- BPSe3 (P-3): ML-r2SCAN+rVV10 shifted to the HSE06 gap direct absorption edge (α = 1 μm⁻¹) 2.56 eV
- melt-quenched amorphous Ta50B33N17: ML-DFT-r2SCAN (remark: a learned potential made the glass) CN_avg 10.0
- monoclinic Ba3Fe2TiO9 (Pm): ML-r2SCAN+U imaginary dielectric function ε_2(633 nm) 3.0
- monoclinic ScPd4Sn (C2/m): ML-DFT-r2SCAN interband ε_2 at 0.75 eV 40.9
- orthorhombic Li4ZnGa2 (Cmcm): ML-DFT-r2SCAN (remark: probably metallic, and in good metals electrons carry most of the heat) glass limit of κ_lat 0.96 W m-1 K-1
- tetragonal CdNbO2N (P4/mmm): ML-DFT-r2SCAN electron mass parallel to the c-axis 0.41 m_0
- monoclinic InGe3N5 (Pm): ML-DFT-r2SCAN elastic tensor component C44 70.7 GPa
- MgScGaTe3 (Cmcm): ML-r2SCAN+rVV10 electron DOS mass m_de 1.18 m_0
- rhombohedral Mg2TiSnS6 (R3), at 300 K: ML-DFT-r2SCAN 50% thermal conductivity accumulation frequency 47.7 1/cm
- hexagonal Na9Sn4 (P6_3/mmc): ML-DFT-r2SCAN largest principal value of ω_p 2.74 eV
- trigonal Mg3Sb6O11 (P-3m1): ML-r2SCAN shifted to the HSE06 gap ideal solar cell efficiency for a 0.5 μm thick absorber with direct absorption only 6.7 %
- cubic LaYAlZn12Ag2 (Fm-3m): ML-DFT-r2SCAN reflectance at the local minimum of the reflection spectrum 64.0 %